Neural-network predictions for materials that may not exist:

With ML-r2SCAN+rVV10, without spin-orbit coupling, over all directions, we obtain for TiBiSbO₄S (P2₁/c) a m_e* of 0.7 m_0.
Calculations on TaY₂O₄Br₃ (Pmmn) with ML-r²SCAN yield a m_e* of 1.9 m_0.